# Estimates from a network trained on simulations for known or invented materials (not simulated directly)

Al2SnSe in I-42d, Se vacancy, in the growth that favours it most by ML-r²SCAN+rVV10 with HSE06 band edges (remark: further charges may be stable) => formation energy at the VBM for charge state +1 2.11 eV
Sc6IrHf5 in Cmmm by ML-r²SCAN => interband ε2 at 5 eV 7.61
CoTiGaGe in F-43m by ML-r²SCAN => cohesive energy of the solid 4.26 eV per atom
MgF2 in P-3m1 by ML-r²SCAN+U+rVV10 shifted to the HSE06 gap => direct optical absorption onset E_onset at 1 μm⁻¹ 9.35 eV